Estimates, from a fitted model

# ML-estimated Young modulus [GPa]; ML-estimated enthalpy of formation ΔH_f [eV atom⁻¹]; ML-estimated bulk modulus [GPa]
Zr0.46Ta0.54C is 496 -0.95 280
YbGaSb is 75 -0.77 53
V0.8Mo0.2N0.55 (Fm-3m) is 358 -0.88 270
HfTaTiNbIrC5 is 383 -0.67 280
Ta<sub>0.54</sub>Fe<sub>0.37</sub>Al<sub>0.063</sub>Ga<sub>0.027</sub> is 257 -0.19 220
Nd<sub>2</sub>Cr<sub>2</sub>C<sub>3</sub> is 154 -0.37 140
Eu<sub>0.75</sub>Ba<sub>0.25</sub>O is 123 -3.11 100
NiRuP is 218 -0.55 220